Output of a DFT surrogate for possibly hypothetical materials (not simulated directly)

crystal, symmetry, system, theory, remark, result
Ti2Ga3Al3, Fmmm, -, "ML-r2SCAN, quasi-harmonic to first order", -, mean linear thermal expansion at 300 K by r2SCAN 13 10⁻⁶/K
Ca3Cu2Zr9, Immm, (112) facet, ML-DFT (r2SCAN), -, surface energy 1.3 J/m²
bilayer RhTeCl, -, -, ML-r2SCAN+rVV10, this method failed a lab check, work of separation 0.29 J/m²
PbZrO4, C2/c, -, ML-DFT (r2SCAN), -, hole mass 2.5 m_e
YMgRh2Ge2, P-3m1, -, ML-DFT (r2SCAN), -, plasma frequency 5.0 eV
C7H7Cu3OSe, P-1, -, ML-hybrid DFT (HSE06), -, predicted band gap 2.7 eV
Hf6Ni12SnB5As2, Pm, (001) surface, ML-DFT (r2SCAN), -, adsorption energy of CH3 by r2SCAN 0.1 eV
Ca4AgAuN2, Amm2, (102) surface, ML-DFT (r2SCAN), -, surface energy 0.7 J/m²